CaTi11O20 (P-1) by ML-r2SCAN+U -> incompressibility 156 GPa
Y4MnOSe6 (P63mc), Mn and Y on each other's sites, charge: 0 by ML-r²SCAN -> energy cost of swapping two nearby atoms 1.5 eV